Output of a DFT surrogate for real and hypothetical materials:

ML-r2SCAN+rVV10 predicts that amorphous Sb5As68Ga27 (remark: a learned potential made the glass) has a density of 5.1 g/cm³.
ML-r2SCAN+rVV10 predicts that amorphous Ge24Te67Se9 (remark: a learned potential made the glass) has a density of 5.3 g/cm³.
ML-r2SCAN+rVV10 predicts that glassy Bi37Se63 (remark: a learned potential made the glass) has a density of 6.3 g/cm³.
ML-r2SCAN+rVV10 predicts that glassy Ge52Si36S12 (remark: a learned potential made the glass) has a density of 4.1 g/cm³.
ML-r²SCAN predicts that glassy Zr50Pt5Si24B21 (remark: a learned potential made the glass) has a density of 6.3 g/cm³.
ML-r²SCAN predicts that melt-quenched amorphous Ca63Zr26Co11 (remark: a learned potential made the glass) has a density of 2.6 g/cm³.
ML-r2SCAN+rVV10 gives glassy 92.3Ta2O5·7.7CaO (remark: a learned potential made the glass) a density of 7.4 g/cm³.
ML-r²SCAN gives melt-quenched amorphous W74Al26 (remark: a learned potential made the glass) a density of 15.0 g/cm³.
ML-r2SCAN+rVV10 predicts that glassy 69.2SiO2·22.7MgO·8.1B2O3 (remark: a learned potential made the glass) has a density of 2.4 g/cm³.
ML-r2SCAN+rVV10 predicts that glassy Ge13Sb14Se73 (remark: a learned potential made the glass) has a density of 4.6 g/cm³.
ML-r2SCAN+rVV10 predicts that glassy 36.1Al2O3·34TiO2·29.9GeO2 (remark: a learned potential made the glass) has a density of 3.7 g/cm³.
ML-r2SCAN+rVV10 gives amorphous Ni35Ti25Zr23La17 oxide (remark: a learned potential made the glass) a density of 5.4 g/cm³.
ML-r2SCAN+rVV10 predicts that glassy 73.1Al2O3·12Ta2O5·14.8ZrO2 (remark: a learned potential made the glass) has a density of 4.4 g/cm³.
ML-r2SCAN+rVV10 gives glassy La58Te32S10 (remark: a learned potential made the glass) a density of 6.1 g/cm³.
ML-r²SCAN gives melt-quenched amorphous Co91Hf9 (remark: a learned potential made the glass) a density of 9.8 g/cm³.
ML-r2SCAN+rVV10 predicts that glassy 55SnO2·31GeO2·14ZnO (remark: a learned potential made the glass) has a density of 5.8 g/cm³.
ML-r2SCAN+rVV10 gives glassy Al0.42Si0.38Hf0.2O1.049N0.494 (remark: a learned potential made the glass) a density of 4.5 g/cm³.
ML-r²SCAN predicts that amorphous Co65Hf23P12 (remark: a learned potential made the glass) has a density of 10.6 g/cm³.
ML-r2SCAN+rVV10 gives glassy 62.5SiO2·20Al2O3·12.5BaO·5Nb2O5 (remark: a learned potential made the glass) a density of 3.0 g/cm³.
ML-r2SCAN+rVV10 predicts that glassy 61.8SiO2·12.4Al2O3·16.9BaO·9MgO (remark: a learned potential made the glass) has a density of 3.1 g/cm³.
ML-r2SCAN+rVV10 gives glassy Si0.74Al0.17Sr0.09O1.327N0.332 (remark: a learned potential made the glass) a density of 2.8 g/cm³.
ML-r2SCAN+rVV10 predicts that glassy 63.9HfO2·24.5B2O3·11.6Al2O3 (remark: a learned potential made the glass) has a density of 6.3 g/cm³.
ML-r²SCAN predicts that melt-quenched amorphous Co50Nb40B10 (remark: a learned potential made the glass) has a density of 8.6 g/cm³.
ML-r2SCAN+rVV10 gives amorphous Al42Ti37Co21 oxynitride with 13% N (remark: a learned potential made the glass) a density of 3.9 g/cm³.
ML-r2SCAN+rVV10 predicts that glassy 83SnO2·10GeO2·7SiO2 (remark: a learned potential made the glass) has a density of 6.1 g/cm³.
ML-r2SCAN+rVV10 predicts that amorphous In14Se53Te33 (remark: a learned potential made the glass) has a density of 5.3 g/cm³.
ML-r2SCAN+rVV10 gives glassy 48.1In2O3·28.1HfO2·23.7SnO2 (remark: a learned potential made the glass) a density of 7.3 g/cm³.
ML-r2SCAN+rVV10 predicts that amorphous Hf75Ti13Ba12 oxide (remark: a learned potential made the glass) has a density of 8.1 g/cm³.
ML-r2SCAN+rVV10 gives glassy Ga8Ge13Sb9Te70 (remark: a learned potential made the glass) a density of 5.5 g/cm³.
ML-r2SCAN+rVV10 predicts that glassy In22Ge37Sb11Se30 (remark: a learned potential made the glass) has a density of 5.6 g/cm³.
ML-r2SCAN+rVV10 predicts that glassy 37.9La2O3·62.1HfO2 (remark: a learned potential made the glass) has a density of 7.5 g/cm³.
ML-r2SCAN+rVV10 predicts that glassy In9Ge6Se85 (remark: a learned potential made the glass) has a density of 4.5 g/cm³.